Approximate values from a learned model for known or invented materials (not calculations).

ML-r2SCAN+rVV10 with HSE06 band edges run on Fm-3m LiCl(100) on Pnnm RuAs2(101) finished: VBO (LiCl relative to RuAs2) = -3.37 eV
ML-DFT (PBEsol) run on GaRhV (No. 189) finished: electrical resistivity at 300 K = 108 μΩ cm
ML-r2SCAN meta-GGA run on GaCuSr (No. 62) finished: ΔHf = -0.27 eV per atom
ML-HSE06 hybrid DFT run on AgSi2BO6(11-3) surface (No. 15), from the bulk band edges finished: valence band maximum below the vacuum level = 7.94 eV
ML-r2SCAN meta-GGA run on Ag3KO2 (No. 72), Ag_K–K_Ag double antisite, charge: 0 finished: energy cost of swapping two nearby atoms = 1.30 eV
ML-r2SCAN+rVV10 run on Cd3SiAs6 (No. 34) finished: bulk modulus = 54 GPa
ML-r2SCAN+D4 run on Zn2Si5O12 (No. 3) finished: predicted Eg = 4.61 eV
ML-HSE06 hybrid DFT run on Na2GeTeS6(0001) surface (No. 163), from the bulk band edges finished: valence band maximum below the vacuum level = 6.18 eV